Approximate values from a learned model (not calculations).

ML-HSE06 run on SrBa2Cs2O4 (20-21) surface [P-3m1], from the bulk band edges finished: ionization energy = 2.7 eV
ML-HSE06 run on Ca2SiTe2S2 (100) surface [P21/m], from the bulk band edges finished: ionization energy = 5.1 eV
ML-HSE06 run on VTaMg2O6 (11-23) surface [R3], from the bulk band edges finished: ionization energy = 6.1 eV
ML-r2SCAN+rVV10 run on ThRb2Cl6 (110) surface [Fm-3m], from the bulk band edges finished: ionization energy = 8.0 eV
ML-r²SCAN run on Sn3InNbMg6O16 (101) surface [P-1], from the bulk band edges finished: ionization energy = 6.6 eV
ML-r2SCAN+rVV10 run on C7H3AgN2O6 (001) surface [P21/c], from the bulk band edges finished: ionization energy = 6.3 eV
ML-HSE06 run on Sr3(PO4)2 [R-3m], (0001) surface, from the bulk band edges finished: ionization energy = 5.3 eV
ML-r2SCAN+rVV10 run on CsCeP2S6 [P21/c], (11-3) surface, from the bulk band edges finished: ionization energy = 5.1 eV
ML-HSE06 run on C28H28Au2I2N6S2 [P-1], (01-1) surface, from the bulk band edges finished: ionization energy = 5.8 eV
ML-HSE06 run on InPO4 (001) surface [P2/c], from the bulk band edges finished: ionization energy = 9.2 eV
ML-r2SCAN+rVV10 run on BiS2 (31-1) surface [C2/m], from the bulk band edges finished: ionization energy = 5.5 eV
ML-HSE06 run on Zn2Si2SbAs3 (001) surface [C2], from the bulk band edges finished: ionization energy = 4.8 eV
ML-r²SCAN run on C24H28I2N4Pd (10-1) surface [P-1], from the bulk band edges finished: ionization energy = 5.1 eV
ML-r²SCAN run on MgF2 (010) surface [P21/c], from the bulk band edges finished: ionization energy = 9.6 eV
ML-HSE06 run on Cd5Mg5Ca2P4N4 (0001) surface [P-3m1], from the bulk band edges finished: ionization energy = 4.0 eV
ML-r²SCAN run on InBa3Cl3F6 (10-10) surface [P63/m], from the bulk band edges finished: ionization energy = 7.0 eV